Neural-network predictions for real and hypothetical materials (not first-principles results)

Formula  Symmetry  Theory  ρ·λ [×10⁻¹⁶ Ω m²]
Au2ZnF5  Cmcm, No. 63  ML-r2SCAN meta-GGA  43.8